Neural-network predictions (not calculations).

ML-r²SCAN run on amorphous Y60Mg27Sr7Si6 oxide (remark: a learned potential made the glass) finished: estimated band gap E_g including band-tail states = 3.89 eV
ML-HSE run on amorphous aluminum-germanium-antimony-tellurium-sulfur (13 at.% Al, 29 at.% Ge, 11 at.% Sb, 20 at.% Te and 27 at.% S) (remark: a learned potential made the glass) finished: estimated electronic band gap ignoring tail states = 1.76 eV
ML-HSE run on amorphous Sb17As14Ge23Ga46 (remark: a learned potential made the glass) finished: estimated electronic band gap ignoring tail states = 1.63 eV
ML-HSE run on amorphous Al37Mg34Si20Ti9 oxide (remark: a learned potential made the glass) finished: estimated band gap E_g including band-tail states = 4.70 eV
ML-r2SCAN+D3 run on amorphous Ge40As6Te54 (remark: a learned potential made the glass) finished: estimated electronic band gap ignoring tail states = 0.94 eV
ML-HSE run on a-Si-Sr-Al-O (cation ratio Si:Sr:Al = 59:21:20) (remark: a learned potential made the glass) finished: estimated band gap E_g including band-tail states = 5.52 eV
ML-HSE run on amorphous Ge38Ga12Se34Te16 (remark: a learned potential made the glass) finished: estimated electronic band gap ignoring tail states = 1.68 eV
ML-HSE run on amorphous arsenic-tellurium-selenium (17 at.% As, 20 at.% Te and 63 at.% Se) (remark: a learned potential made the glass) finished: estimated electronic band gap ignoring tail states = 1.79 eV
ML-HSE run on amorphous Ga93Sr7 oxynitride with 22% N (remark: a learned potential made the glass) finished: estimated band gap E_g including band-tail states = 3.34 eV
ML-HSE run on amorphous Sb79Al17Ta4 oxide (remark: a learned potential made the glass) finished: estimated band gap E_g including band-tail states = 3.63 eV
ML-HSE run on amorphous La56Se44 oxynitride with 33% N (remark: a learned potential made the glass) finished: estimated band gap E_g including band-tail states = 3.47 eV
ML-r²SCAN run on a-Al-Mg-Ti-Si-O (cation ratio Al:Mg:Ti:Si = 51:33:10:6) (remark: a learned potential made the glass) finished: estimated band gap E_g including band-tail states = 3.39 eV
ML-HSE run on amorphous Ge18As6Se76 (remark: a learned potential made the glass) finished: estimated electronic band gap ignoring tail states = 2.37 eV
ML-HSE run on a-Si-Y-Ta-O (cation ratio Si:Y:Ta = 73:16:11) (remark: a learned potential made the glass) finished: estimated band gap E_g including band-tail states = 5.45 eV
ML-HSE run on a-Si₂₃.₄Mg₁₇.₆O₄₈.₄N₁₀.₆ (remark: a learned potential made the glass) finished: estimated band gap E_g including band-tail states = 4.46 eV
ML-r²SCAN run on amorphous Al43Si42Sc15 oxide (remark: a learned potential made the glass) finished: estimated band gap E_g including band-tail states = 4.31 eV
ML-HSE run on a-Sr₂₄.₄Al₁₆.₇Ta₄.₁O₄₄.₉N₉.₉ (remark: a learned potential made the glass) finished: estimated band gap E_g including band-tail states = 3.59 eV
ML-r²SCAN run on amorphous As48Al40Y12 oxynitride with 12% N (remark: a learned potential made the glass) finished: estimated band gap E_g including band-tail states = 3.19 eV
ML-r²SCAN run on a-Si₂₂.₈Y₁₅.₂O₄₉N₁₃ (remark: a learned potential made the glass) finished: estimated band gap E_g including band-tail states = 3.77 eV
ML-HSE run on a-Al-Ta-La-O (cation ratio Al:Ta:La = 53:29:18) (remark: a learned potential made the glass) finished: estimated band gap E_g including band-tail states = 5.18 eV
ML-r²SCAN run on amorphous Sb52Mg48 oxide (remark: a learned potential made the glass) finished: estimated band gap E_g including band-tail states = 2.85 eV
ML-r²SCAN run on a-Si0.49Y0.5Al0.01O1.335N0.273 (remark: a learned potential made the glass) finished: estimated band gap E_g including band-tail states = 3.79 eV
ML-HSE run on amorphous germanium-silicon-tellurium-sulfur (8 at.% Ge, 25 at.% Si, 27 at.% Te and 40 at.% S) (remark: a learned potential made the glass) finished: estimated electronic band gap ignoring tail states = 2.31 eV
ML-r2SCAN+D3 run on amorphous arsenic-tellurium (11 at.% As and 89 at.% Te) (remark: a learned potential made the glass) finished: estimated electronic band gap ignoring tail states = 0.85 eV